Crystal; Space group; System; Method; Remark; Result
F3H12N4Rb3; I-43d; -; ML-r2SCAN meta-GGA; -; effective mass of electrons 0.5 mₑ
Ge (100)–NbGa3 interface; -; -; ML-r2SCAN meta-GGA; -; interfacial energy γ 1.1 J/m2
Ag2B2SSe3; C2; -; ML-r2SCAN meta-GGA; -; ε∞ 7.9
AgAlO2; R-3m; interstitial oxygen; ML-r2SCAN with HSE06 band edges; further charges may be stable; (+/0) charge transition level above the VBM 0.7 eV
F6NiZr (10-11); R-3; from the bulk band edges; ML-r2SCAN meta-GGA; -; ionisation energy 9.2 eV
Ni2Rb2S4Sr; C2/m; -; ML-r2SCAN+rVV10; -; mh* 3.0 mₑ
Al3GaN4; Pmn21; magnesium on the gallium site; ML-DD-RSH-CAM; further charges may be stable; (0/-) charge transition level above the VBM 1.2 eV
NaCl (001) (rock salt type)–Pt (111) interface; -; -; ML-r2SCAN+rVV10; this method failed a lab check; separation work 0.5 J/m2
Al27Fe2Ni4; P1; neutral vacant iron site, Fe-rich; ML-r2SCAN meta-GGA; -; E_form 2.3 eV
AlB3C3; C2/m; (401) surface, from the bulk band edges; ML-r2SCAN meta-GGA; -; ionisation energy 5.1 eV
IPSr2; R-3m; -; ML-HSE06 hybrid DFT; -; ε∞ 5.0
BaGaCH; P3m1; -; ML-r2SCAN meta-GGA; -; effective mass of electrons 0.4 mₑ
Ca2Cd3CuO3Pt8Tc3; P222; -; ML-r2SCAN+U; -; predicted bandgap energy 0.0 eV
β-AlGaO3/β-(Al0.75Ga0.25)2O3 interface on a (010) β-Al0.5In0.25Ga1.25O3 substrate; -; -; an ML model of a dielectric-dependent hybrid with spin–orbit coupling; this method failed a lab check; valence band offset of β-AlGaO3 with respect to β-Al1.5Ga0.5O3 0.1 eV
R3c BiFeO3(11-20) on P21/m PbTi3O7(100); -; -; ML-r2SCAN+rVV10 with HSE06 band edges; -; valence band offset of BiFeO3 with respect to PbTi3O7 -0.4 eV
Co3SiZr2 (10-12); P63/mmc; -; ML-RPBE; -; RPBE adsorption energy of CO -2.3 eV
C4Ge4MgO; P3m1; -; an ML model of an optimally tuned hybrid; -; predicted bandgap energy 2.6 eV
amorphous Fe0.26As0.12Te0.62; -; -; ML-r2SCAN+D3; a learned potential made the glass; predicted band gap excluding tail states 1.0 eV
Bi2CaPd6; P-3m1; -; ML-r2SCAN meta-GGA; -; Drude plasma energy ħΩ_p 4.3 eV
body-centered cubic W; -; dilute Sb impurity; ML-r2SCAN meta-GGA; -; solution enthalpy referenced to the pure solute element 2.2 eV
BeN2Si; I-42d; temperature: 300; ML-r2SCAN+rVV10; -; isotopically pure average lattice thermal conductivity at 300 K (r2SCAN, BTE) 192 W/mK
Ba3La4O9; R3; interstitial Na; an ML model of the study of a defect (r2SCAN, against HSE06's band edges); further charges may be stable; formation energy of the defect with the Fermi level at mid-gap, under growth conditions that favour it -0.4 eV
Si (110)–HfCo2 interface; -; -; ML-r2SCAN meta-GGA; -; interfacial energy γ 0.3 J/m2
ScGaN2; P63mc; -; ML-r2SCAN meta-GGA; -; ΔEf -1.3 eV/atom
TaN on Ge(001); -; -; ML-r2SCAN with HSE06 band edges; this method failed a lab check; n-SBH 0.7 eV
CoH6K2Li; Pnnm; -; ML-r2SCAN+rVV10; -; predicted bandgap energy 2.5 eV
amorphous Ga0.6Al0.4O1.5 on monolayer WS2; -; -; ML-r2SCAN with hybrid band edges; "a learned potential made the glass; this method failed a lab check"; conduction-band offset ΔEc (Ga0.6Al0.4O1.5 relative to WS2) 0.3 eV
monolayer BiOCl/Tl (10-10); -; -; ML-r2SCAN+rVV10; -; unrelaxed W_sep 0.3 J/m2
MnGaO3; Ibca; -; ML-r2SCAN meta-GGA; -; modulus of rigidity (G) 84 GPa
Co2HfSi2; I4/mmm; -; ML-r2SCAN meta-GGA; -; electrical resistivity at 300 K 12 μΩ cm
InSb4ScSr3; C2; -; ML-r2SCAN meta-GGA; -; effective mass of electrons 0.8 mₑ
Al6N7Sc; P63; -; ML-DD-RSH-CAM with spin-orbit coupling; -; predicted bandgap energy 5.9 eV